Estimates for ideal, clean interfaces

Crystal, Method, Remark, Ideal work of separation [J/m²]
tetragonal Co2B(110) on a cubic V3Sb(100) substrate, estimated r2SCAN+rVV10, -, 5
tetragonal TiAl3(001) on an orthorhombic Rb2Se3(010) substrate, estimated r2SCAN+rVV10, this method failed a lab check: work of separation, 1.5
NiAl(110) on B-ended NbB2(0001) (aluminium diboride structure), estimated r2SCAN+rVV10, "this method has passed no lab check, and failed one on pairs that react", 3.3
orthorhombic W2C(101) on a cubic LaPb3(111) substrate, estimated r2SCAN+rVV10, -, 2.7
tetragonal Mo5Si3(101) on an orthorhombic PtF4(100) substrate, estimated r2SCAN+rVV10, this method failed a lab check: work of separation, 2.8
monoclinic TaAs2(20-1) on a tetragonal Hf2Si(001) substrate, estimated r2SCAN+rVV10, -, 3.7
L12 Ni3Si(100) on a tetragonal SnO2(100) substrate, estimated r2SCAN+rVV10, this method failed a lab check: work of separation, 2.2
tetragonal Y2BiO2(101) on a bcc Nb(110) substrate, estimated r2SCAN+rVV10, -, 2.1
orthorhombic NbB(001) on a trigonal TiTe2(0001) substrate, estimated r2SCAN+rVV10, -, 1.4
L12 ThRh3(111) on a hexagonal Pt2Ge(11-21) substrate, estimated r2SCAN+rVV10, -, 3.5
tetragonal CoGa3(100) on a cubic La(111) substrate, estimated r2SCAN+rVV10, -, 2.8
bcc V(110) on a trigonal Tm2O2S(01-11) substrate, estimated r2SCAN+rVV10, this method failed a lab check: work of separation, 2.5
tetragonal NbAs(001) on a trigonal CdAs2O6(10-12) substrate, estimated r2SCAN+rVV10, this method failed a lab check: work of separation, 3.3
P42/mnm MoO2(001) on P4132 Ta3Al2C(100), estimated r2SCAN+rVV10, -, 3.4
film of Tl(0001) on SrF2(111), estimated r2SCAN+rVV10, this method failed a lab check: a work of adhesion's change between two substrates, 0.3
P42/nmc ZrO2(101) on P63/mmc LiO(0001), estimated r2SCAN+rVV10, -, 0.7
cubic Cs2PtCl6(111) on a rhombohedral RbErS2(0001) substrate, estimated r2SCAN+rVV10, -, 0.3
R-3c LaCuO3(11-20) on P63/mmc Nb2GaC(0001), estimated r2SCAN+rVV10, -, 6.2
tetragonal MoO2(001) on a hexagonal CdS(11-20) substrate, estimated r2SCAN+rVV10, this method failed a lab check: work of separation, 1
cubic YPt3(111) on a hexagonal AgCoO2(0001) substrate, estimated r2SCAN+rVV10, this method failed a lab check: work of separation, 2.8
cubic FeNi3(100) on a ferroelectric orthorhombic HfO2(110) substrate, estimated r2SCAN+rVV10, this method failed a lab check: work of separation, 2.2
rhombohedral Y2C(10-14) on a tetragonal La2O2Te(102) substrate, estimated r2SCAN+rVV10, this method failed a lab check: work of separation, 1.1
R-3m Sb(0001) on Pm-3m YAg(110), estimated r2SCAN+rVV10, -, 1.4
Fm-3m HfC(100) on Fm-3m ZrN(100), estimated r2SCAN+rVV10, -, 4.1